Surrogate-model predictions

Formula & Space group & Case & Method & Migration barrier [eV] \\
\hline
HfO2 & Pca21 & diffusing I interstitials, q = -1, polar orthorhombic & surrogate r2SCAN & 1.11 \\